Q: What does ML-r2SCAN+rVV10 give for 2L-LaGeP2Se6 (remark: this method failed a lab check)?
A: The interfacial work of separation is 0.263 J m⁻².

Task: estimate the ML-r2SCAN+rVV10 result for 2L-InOI (remark: this method failed a lab check).
Answer: interfacial work of separation 0.227 J m⁻²

Q: What does ML-r2SCAN+rVV10 give for bilayer Cu3Te2O6I2 (remark: this method failed a lab check)?
A: The interfacial work of separation is 0.266 J m⁻².

Q: What does ML-r2SCAN+rVV10 give for 2L-PdSeO3 (remark: this method failed a lab check)?
A: The interfacial work of separation is 0.408 J m⁻².

Task: estimate the ML-r2SCAN+rVV10 result for 2L-TaS3 (remark: this method failed a lab check).
Answer: interfacial work of separation 0.345 J m⁻²

Q: What does ML-r2SCAN+rVV10 give for 2L-Pd3Sn2S2 (remark: this method failed a lab check)?
A: The interfacial work of separation is 0.524 J m⁻².

Q: What does ML-r2SCAN+rVV10 give for 2L-In2S5 (remark: this method failed a lab check)?
A: The interfacial work of separation is 0.380 J m⁻².

Q: What does ML-r2SCAN+rVV10 give for 2L-Ta2Ge3Se5 (remark: this method failed a lab check)?
A: The interfacial work of separation is 0.355 J m⁻².